# Machine-learning estimates (not simulated directly)

Calculations on a titanium-on-cesium antisite (TiCs) in cesium tetratitanate (Cs2Ti4O9) [#12] with ML-r2SCAN with HSE06 band edges (remark: further charges may be stable) yield a transition level above valence band (+1/0) of 3.94 eV.
Calculations on a zinc-on-lead antisite (ZnPb) in PbZnO3 [#99] with ML-DD-RSH-CAM (remark: further charges may be stable) yield a transition level above valence band (+1/0) of 1.12 eV.
Calculations on interstitial Li in YSc2N3 [P-3m1] with ML-HSE (remark: further charges may be stable) yield a transition level above valence band (+1/0) of 0.90 eV.
With ML-r2SCAN with HSE06 band edges, we obtain for aluminum substituting for boron (AlB) in boron trifluoride (BF3) [#221] (remark: further charges may be stable) a transition level above valence band (+1/0) of 2.30 eV.
Calculations on interstitial Ca in Ca4As2O [I4/mmm] with ML-HSE (remark: further charges may be stable) yield a transition level above valence band (+1/0) of 1.99 eV.
With ML-r2SCAN with HSE06 band edges, we obtain for silicon substituting for strontium (SiSr) in Sr3Y3N5 [#8] (remark: further charges may be stable) a transition level above valence band (+1/0) of 1.60 eV.
With ML-r2SCAN with HSE06 band edges, we obtain for a native sulfur interstitial (S(i)) in Ba2TiS4 [#62] (remark: further charges may be stable) a transition level above valence band (+1/0) of 0.48 eV.
With ML-r2SCAN with HSE06 band edges, we obtain for aluminum substituting for zinc (AlZn) in BaZn(CO3)F2 [#176] (remark: further charges may be stable) a transition level above valence band (+1/0) of 6.25 eV.
Calculations on niobium substituting for tin (NbSn) in tin disulfide (SnS2) [#166] with ML-HSE (remark: further charges may be stable) yield a transition level above valence band (+1/0) of 1.18 eV.
Calculations on nickel substituting for titanium (NiTi) in B4TiO8 [#12] with ML-HSE (remark: further charges may be stable) yield a transition level above valence band (+1/0) of 0.17 eV.
Calculations on a native yttrium interstitial (Y(i)) in YCu5S4 [#71] with ML-HSE (remark: further charges may be stable) yield a transition level above valence band (+1/0) of 1.31 eV.
With ML-DD-RSH-CAM, we obtain for a vacancy on the tellurium sublattice (VTe) in IrPTe [#61] (remark: further charges may be stable) a transition level above valence band (+1/0) of 0.73 eV.
Calculations on dysprosium substituting for hydrogen (DyH) in C6H4N3NaO3S [#14] with ML-r2SCAN with HSE06 band edges (remark: further charges may be stable; 4f levels left out) yield a transition level above valence band (+1/0) of 1.68 eV.
Calculations on yttrium substituting for aluminum (YAl) in Ag2AlGaO4 [#164] with ML-DD-RSH-CAM (remark: further charges may be stable) yield a transition level above valence band (+1/0) of 0.57 eV.
Calculations on Sn on As's site in CsAsSe2 [Pbca] with ML-HSE (remark: further charges may be stable) yield a transition level above valence band (+1/0) of 0.39 eV.
Calculations on interstitial H in CuZn2InSe4 [I-42m] with ML-HSE (remark: further charges may be stable) yield a transition level above valence band (+1/0) of 1.29 eV.